Properties predicted by machine learning for real and hypothetical materials

Calculations on MgRa3Br8 in P21/m with ML-r2SCAN+rVV10 yield a cohesive energy per atom of 3.88 eV/atom. With ML-r2SCAN+rVV10, we obtain for amorphous SiC$_{0.4}$N$_{1.1}$ (ρ = 2.934 g/cm³) (remark: a learned potential made the glass) an average bond length of 1.755 Å. Calculations on TiPt6Zn5 in C2/m with ML-r2SCAN yield a reflectance at 550 nm of 57.2 %. Calculations on La on Y's site in Y2O3 in C2/m (in the growth that favours it most) with ML-r2SCAN with HSE06 band edges (remark: further charges may be stable) yield a formation energy at the VBM for charge state 0 of 1.06 eV.